Machine-learning estimates, not calculations

formula  space group  system  theory  remark  transition level above valence band (+4/+2) [eV]
InGaZnO4  P2/m  Ag_Zn substitution next to phosphorus substituting for oxygen, an ordered alloy  ML-estimated HSE06  shallow levels aren't counted  1.53